Properties predicted by machine learning (not calculations):

Crystal	Functional	Unrelaxed work of separation [J/m²]
1L-ZrS2/NbN(100) interface	ML-r2SCAN+rVV10	1.7
1L-GeSe/NbC(100) interface	ML-r2SCAN+rVV10	0.8
monolayer MoSi2N4 on RhTe2	ML-r2SCAN+rVV10	0.3
monolayer GaS on Pt(111)	ML-r2SCAN+rVV10	0.8
1L-ZrSe2/Zr(0001) interface	ML-r2SCAN+rVV10	2.5
1L-BiOCl/Sb(01-12) interface	ML-r2SCAN+rVV10	0.3
1L-MoSSe (Se side down)/PtTe interface	ML-r2SCAN+rVV10	0.3
monolayer PtTe2 on Sn(100)	ML-r2SCAN+rVV10	0.5
monolayer ZrNCl on ZrC(100)	ML-r2SCAN+rVV10	0.5
1L-MoSSe (Se side down)/TiC(100) interface	ML-r2SCAN+rVV10	0.4
1L-MoSi2N4/PdTe2 interface	ML-r2SCAN+rVV10	0.3
1L-PdSe2/Mo(110) interface	ML-r2SCAN+rVV10	4.6
1L-MoTe2/Ag(100) interface	ML-r2SCAN+rVV10	0.8
1L-Bi2Se3/Au(110) interface	ML-r2SCAN+rVV10	0.8
1L-MoSSe (Se side down)/Ta2Se interface	ML-r2SCAN+rVV10	0.3
1L-WSSe (S side down)/Au(110) interface	ML-r2SCAN+rVV10	0.8